(114) orthorhombic La₈MgGa₂ surface (No. 71)
functional: ML-DFT-PBEsol
surface energy: 0.9 J/m2

solid solution of osmium in nickel at a temperature of 400 K
functional: ML-DFT-r2SCAN
free energy of segregation to grain boundaries: -0.2 eV

Ag₂SiO₃(001) (P2₁2₁2₁) on LaAlO₃(01-12) (R-3c)
functional: ML-r²SCAN+rVV10 with HSE06 band edges
valence offset (film less substrate): 0.1 eV

BeB4S7 (C2), S on B's site
functional: ML-r²SCAN with HSE06 band edges
remark: further charges may be stable
transition level above valence band (+1/0): 1.1 eV

orthorhombic NaSbBr₄ (No. 62), Te substitutional on Br
functional: an ML model of the study of a defect (r²SCAN+rVV10, against HSE06's band edges)
remark: further charges may be stable
defect's formation energy in mid-gap, under the growth that favours it: 1.0 eV

β-In₀.₅Al₁.₅O₃/β-Al₀.₅In₀.₂₅Ga₁.₂₅O₃ interface grown on β-Al₁.₂₅Ga₀.₇₅O₃(−201)
functional: an ML model of a dielectric-dependent hybrid+SOC
remark: this method failed a lab check
hole barrier from the first layer into the second: -0.2 eV

glassy arsenic-tellurium-selenium (36 at.% As, 44 at.% Te and 20 at.% Se)
functional: ML-r²SCAN+rVV10
remark: a learned potential made the glass
density: 5.1 g/cm³

YP(100) (Fm-3m) on top of Si(100) (Fd-3m)
functional: ML-r²SCAN+rVV10 with HSE06 band edges
remark: this method failed a lab check
electron barrier: 0.5 eV